Rough figures, taken from calculations and perturbed at random

When a complex of Al at a Hf site and interstitial H in ferroelectric orthorhombic HfO2 is calculated with approximate HSE06, the transition level above valence band (+1/0) is 0.48 eV.

When Al on Sn's site in cassiterite (SnO2) is calculated with approximate HSE06, the 0/-1 level relative to the VBM is 0.27 eV.

When O on N's site next to O on N's site in wurtzite GaN is calculated with approximate HSE06, the position of the +2/0 level above the VBM is 3.18 eV.

When C in place of one O atom in beta-Ga2O3 (space group C2/m) is calculated with approximate HSE06, the ε(0/-1) above the valence band maximum is 4.1 eV.